These calculated values have been blurred a little, so none is exact

Q: What does approximate HSE06 give for the nearest-neighbour pair of Ge occupying one Si site and one Te atom in place of a host Si atom in diamond cubic Si?
A: The transition level above valence band (+2/+1) is 0.76 eV.